Machine-learning estimates, not calculations

| crystal | method | remark | work of separation [J m-2] |
|---|---|---|---|
| Co2Si (101)/BaSe3 (100) | surrogate r²SCAN+rVV10 | this method failed a lab check: work of separation | 2.25 |
| Fm-3m Al(100) on C2/c Pd5B2(100) | surrogate r²SCAN+rVV10 | - | 3.64 |
| Pm-3m Cu3Au(100) on Pnma PtSi(100) | surrogate r²SCAN+rVV10 | - | 3.23 |
| Pnma Pt3Ge2(101) on Im-3m W(110) | surrogate r²SCAN+rVV10 | - | 3.96 |
| ZnF2 (101)/CaMgC2O6 (10-11) | surrogate r²SCAN+rVV10 | - | 0.8 |
| Ru-terminated RuSi (111)/Cu (001) interface | surrogate r²SCAN+rVV10 | this method has passed no lab check, and failed one on pairs that react | 3.19 |
| PtAl (110)/Au (110) | surrogate r²SCAN+rVV10 | - | 2.96 |
| Co2MnSi (211)/Al (100) | surrogate r²SCAN+rVV10 | - | 3.47 |
| R-3m RbTmO2(0001) on Fm-3m Rb2Se(111) | surrogate r²SCAN+rVV10 | - | 0.47 |
| V3Ge (110)/Ag2BaSnS4 (001) | surrogate r²SCAN+rVV10 | this method failed a lab check: work of separation | 3.2 |
| CuAl2 (101)/MoN (10-11) | surrogate r²SCAN+rVV10 | - | 2.98 |
| TiO2 (110) (P42/mnm)/Na3OCl (110) | surrogate r²SCAN+rVV10 | - | 0.68 |
| TaN (11-20) (P-6m2)/BiO2 (100) | surrogate r²SCAN+rVV10 | this method failed a lab check: work of separation | 5.08 |
| Au (111)/Ti3Se4 (10-10) | surrogate r²SCAN+rVV10 | - | 1.5 |
| trigonal La2O3 (0001)/NaInSe2 (10-11) | surrogate r²SCAN+rVV10 | - | 0.61 |
| LaOBr (001)/Cu3Au (111) interface | surrogate r²SCAN+rVV10 | this method failed a lab check: a work of adhesion's change between two substrates | 0.42 |